| Compound | Space group | System | Method | Remark | Result |
|---|---|---|---|---|---|
| Ca3 Ga2 P4 | C2/c | Fe at the Ga position (Fe_Ga), Δμ at the growth limit of lowest defect ΔH_f | ML-r2SCAN with HSE06 band edges | further charges may be stable | energy of defect formation with the Fermi level at the gap centre 0.54 eV |
| amorphous SiO₂–HfO₂ dielectric stack incorporating a layer of Pr–Mo–O with cation fractions of 75% Pr and 25% Mo | - | - | ML-r²SCAN | a learned potential made the glass; this method failed a lab check; the HfO2 is largely crystalline | Vth change -0.475 V |
| Ir1 Sn4 Zn1 | C2/m | - | ML-r²SCAN | - | formation enthalpy -0.05 eV/atom |
| Ag(110)/1L GeSe junction | - | - | ML-r2SCAN+rVV10 | - | unrelaxed separation energy per unit area 0.97 J m-2 |
| Ga2 Mn2 S1 Se3 | C2 | Ga vacancy (V_Ga), Δμ at the growth limit of lowest defect ΔH_f | ML-r2SCAN with HSE06 band edges | further charges may be stable | energy of defect formation with the Fermi level at the gap centre 1.24 eV |
| glassy TaSiYOx (Ta:Si:Y = 55:28:17) | - | - | ML-HSE | a learned potential made the glass | predicted electronic band gap taking tail states into account 4.91 eV |
| glassy SiPbYOx (Si:Pb:Y = 65:24:11) | - | - | ML-r2SCAN+rVV10 | a learned potential made the glass | energy of formation ΔE_f -2.79 eV/atom |
| As6 Co3 Cr4 O24 | P4₃ | temperature: 300 K | ML-r2SCAN+U | - | κ_L (isotopically pure) 8.6 W/(m·K) |